ZrTaN4 [I-4m2]; ML-r²SCAN; least unscreened plasma energy over polarisations 1.67 eV
Y3ReN7 [R-3]; ML-r2SCAN and HSE06; highest polar longitudinal frequency 996 cm-1
NiAu2GaO4 [P-3m1]; ML-r2SCAN+U; longitudinal sound speed 4.98 km/s
K2MnSnBr6 [R-3], evaluated at temperature T = 300 K; ML-r2SCAN+U+rVV10; median lifetime (heat carriers) 2.26 ps